Calculated results with some random noise added

α-Al2O3 (space group R-3c), Ca on Al's site next to Hf on Al's site by approximate HSE06 -> pair binding energy (Ca_Al(+1) + Hf_Al(+1) → Ca_Al–Hf_Al(+2)) -0.12 eV
monoclinic ZrO2, H_i defect with a single O interstitial as its nearest neighbour by approximate HSE06 -> energy lowering upon pairing, H_i(+1) + O_i(+1) → H_i–O_i(+2) -0.01 eV
wurtzite GaN (space group P63mc), complex of B on the Ga sublattice and the H_i defect at nearest-neighbour separation by approximate HSE06 -> binding energy (positive if they attract) (Fermi level at the conduction band's bottom) 0.58 eV
diamond cubic Si (space group Fd-3m), Ge on Si's site next to interstitial Cr by approximate HSE06 -> binding energy with pair and constituents neutral 0.67 eV
4H-SiC (space group P63mc), F_C-O_i pair by approximate HSE06 -> binding energy for all-neutral constituents 5.09 eV
monoclinic HfO2, Y_Hf-V_O pair by approximate HSE06 -> binding energy associated with Y_Hf(-1) + v_O(-1) → Y_Hf–v_O(-2) -0.13 eV
α-quartz SiO2, nearest-neighbour configuration of substitutional Hf on the Si site and Sn at a site normally held by Si by approximate HSE06 -> binding energy of the +1 complex 0.24 eV
hexagonal La2O3, fluorine substituting for oxygen paired with a strontium atom occupying a lanthanum site by approximate HSE06 -> defect-pair binding energy for F_O(-1) + Sr_La(-1) → F_O–Sr_La(-2) 0.04 eV
wurtzite AlN, complex of Zr substituting for Al and Zr in place of one Al atom by approximate HSE06 -> binding energy (Fermi level at the valence band's top) -0.57 eV
HfZrO4 (space group Pc), Ga_Hf-Ga_Hf pair, an ordered alloy by approximate HSE06 (remark: the host may rearrange around Ga_Hf–Ga_Hf(+1); a lower state of Ga_Hf–Ga_Hf(+1) may be missing; the host may rearrange around Ga_Hf(+1)) -> equilibrium binding energy at the host's own trapped hole's level 1.51 eV
SiGe, ordered as zinc blende (the real alloy is random), Sb substituting for Si and B occupying one Ge site side by side by approximate HSE06 -> complex binding energy with E_F at the valence band's top 0.59 eV
diamond, Be_C-Si_C complex by approximate HSE06 -> pair binding energy (Be_C(0) + Si_C(0) → Be_C–Si_C(0)) 3.31 eV